Estimated by a model fitted to DFT

Formula  Theory  Remark  Result
P-3m1 PdTe2(0001) on Pm-3m HoHg(110)  ML-predicted r²SCAN+rVV10  -  separation work 1.92 J/m^2
Ti(0001) on SiC(11−20) (4H structure)  ML-predicted r²SCAN+rVV10  this method failed its lab check  ideal work of separation (W$_{sep}$) 4.44 J/m^2
Pnma ZrGe(001) on F-43m ZnTe(110)  ML-predicted r²SCAN+rVV10  this method failed a lab check: work of separation  separation work 0.77 J/m^2
R-3m Sr2NI(0001) on P-3m1 La2O3(01-11)  ML-predicted r²SCAN+rVV10  -  separation work 0.38 J/m^2
Fm-3m Ag(110) on Im-3m Li(110)  ML-predicted r²SCAN+rVV10  -  separation work 1.89 J/m^2
RuSb$_{2}$(010)/RbF(100) interface  ML-predicted r²SCAN+rVV10  -  separation work 0.23 J/m^2
K$_{2}$O(110)/KBr(110) interface  ML-predicted r²SCAN+rVV10  -  separation work 0.72 J/m^2
Rb$_{2}$TeCl$_{6}$(111)/Li$_{2}$S(111) interface  ML-predicted r²SCAN+rVV10  -  separation work 0.34 J/m^2